Machine-learning estimates, not calculations

At the estimated HSE06 level, the nearest-neighbour configuration of substitutional N on the O site and the B_Hf substitutional defect in monoclinic HfO2 (P21/c) (remark: shallow levels aren't counted) shows a ε(+5/+4) − E_V of 0.49 eV. According to ML-predicted HSE06, a nearest-neighbor pair of Si at an O site and substitutional Ca on the Zr sublattice in monoclinic ZrO2 (P21/c) has a binding energy (positive if they attract) (Ca_Zr(-2) + Si_O(+1) → Ca_Zr–Si_O(-1)) of 1.06 eV. According to surrogate HSE06, La on Al's site next to Li on Al's site in α-Al2O3 has an energy lowering upon pairing, La_Al(0) + Li_Al(-1) → La_Al–Li_Al(-1) of 0.94 eV. According to ML-predicted r2SCAN, the +3 state of Br(O) diffusing via V(O) in BeO (wurtzite) has a hopping barrier for long-range diffusion of 3.09 eV.